A fitted model's guesses for materials that may not exist.

Calculations on amorphous Mo89Zr8La3 oxide with ML-r2SCAN+rVV10 (remark: a learned potential made the glass) yield an E of 44 GPa. With ML-DFT (r2SCAN), we obtain for a triclinic Ba7AlH7S8Br8(011) slab [P-1, no. 2] an ionisation energy of 5.8 eV.